Surrogate-model predictions

Compound, Functional, Remark, Interfacial work of separation [J/m^2]
I4/mmm In(001) on a F-43m ZnS(100) substrate, ML-predicted r²SCAN+rVV10, this method failed a lab check: work of separation, 0.97
P-62m TaN(10-11) on a Fd-3m YPt₂(110) substrate, ML-predicted r²SCAN+rVV10, -, 2.95
Pm-3n Nb₃Au(111) on a F-43m CuCl(111)A substrate, ML-predicted r²SCAN+rVV10, this method failed a lab check: work of separation, 2.43
Cmmm Ta₅B₆(111) on an Im-3m Mo(110) substrate, ML-predicted r²SCAN+rVV10, -, 4.8